Machine-learning estimates, not calculations

Crystal, Symmetry, System, Functional, Remark, Result
β-gallium sesquioxide, "C2/m, #12", Ni–Ta complex (Ni_Ga–Ta_Ga), ML-estimated hybrid DFT (HSE06), shallow levels aren't counted, (+2/+1) double donor level above the valence band 0.71 eV
bixbyite In2O3, Ia-3, W on In's site next to interstitial Li, surrogate hybrid DFT (HSE06), -, pairing energy for W_In⁺³ + Liᵢ⁺¹ + 2 e⁻ -> (W_In–Liᵢ)⁺² (isolated defects minus complex) -0.61 eV
rutile titanium(IV) oxide, -, Mg–Fe complex (Mg_Ti–Feᵢ), ML-predicted hybrid DFT (HSE06), -, pairing energy for Mg_Ti⁻¹ + Feᵢ⁺³ -> (Mg_Ti–Feᵢ)⁺² (isolated defects minus complex) 0.72 eV
2H-WSe2, P63/mmc, O on Se's site next to Zn on W's site, ML-predicted hybrid DFT (HSE06), shallow levels aren't counted, (−1/−2) double acceptor level above the valence band 0.68 eV
gallium mononitride, -, Ag–Mn complex (Ag_Ga–Mn_Ga), surrogate hybrid DFT (HSE06), -, pairing energy for neutral defects (isolated defects minus complex) 1.03 eV
cubic boron monoarsenide, "F4̄3m, #216", Mg–Sc complex (Mg_B–Sc_B), surrogate hybrid DFT (HSE06), -, pairing energy for Mg_B⁻¹ + Sc_B⁰ -> (Mg_B–Sc_B)⁻¹ (isolated defects minus complex) -0.01 eV
4H-carborundum, -, Cl–F complex (Clᵢ–Fᵢ), surrogate hybrid DFT (HSE06), -, pairing energy for Clᵢ⁻¹ + Fᵢ⁻¹ -> (Clᵢ–Fᵢ)⁻² (isolated defects minus complex) 0.27 eV
indium gallium zinc oxide, "P2/m, #10", "Al–Be complex (Al_Ga–Be_Ga), an ordered alloy", surrogate hybrid DFT (HSE06), -, pairing energy for neutral defects (isolated defects minus complex) 0.04 eV
θ-aluminum(III) oxide, -, Li–Li complex (Li_Al–Li_Al), ML-predicted hybrid DFT (HSE06), shallow levels aren't counted, (−1/−2) double acceptor level below the conduction band 4.78 eV
bixbyite yttrium sesquioxide, -, "migration of the P interstitial, triply positive", ML-estimated DFT (r2SCAN), -, migration barrier 1.84 eV
monoclinic hafnium(IV) oxide, "P2₁/c, #14", Na–S complex (Na_Hf–S_O), surrogate hybrid DFT (HSE06), -, pairing energy for Na_Hf⁻¹ + S_O⁺² -> (Na_Hf–S_O)⁺¹ (isolated defects minus complex) 4.21 eV
aluminium nitride, -, Mn–Si complex (Mn_Al–Si_N), ML-predicted hybrid DFT (HSE06), -, pairing energy for Fermi energy at the conduction band edge (isolated defects minus complex) -0.26 eV